amorphous tin germanium yttrium oxide (Ge/(Sn+Ge+Y) = 0.21, Y/(Sn+Ge+Y) = 0.12) | ML-r²SCAN+rVV10 (remark: a learned potential made the glass) | Young's modulus of elasticity 113 GPa